# Approximate values from a learned model for materials that may not exist (not simulated directly)

1. Ca2Co2Sn2C [C2/m]: ML-r²SCAN elastic constant (C66) 33.6 GPa
2. AlCa2SbO6 [C2/m, #12]: ML-r²SCAN elastic constant (C66) 76.1 GPa
3. AlPd4Ba2As3 [P-4m2, #115]: ML-r²SCAN elastic constant (C66) 24.1 GPa
4. Ca2FeCo3 [Pmmm]: ML-r²SCAN elastic constant (C66) 38.1 GPa
5. Au4HfMg3 [P4/mmm, #123]: ML-r²SCAN elastic constant (C66) 49.2 GPa
6. InV2Sc2 [C2/m, #12]: ML-r²SCAN elastic constant (C66) 53.3 GPa
7. CrSbTeAu [Pm, #6]: ML-r²SCAN+rVV10 elastic constant (C66) 26.0 GPa
8. Ga2ZnBaSb [Imm2, #44]: ML-r²SCAN elastic constant (C66) 26.1 GPa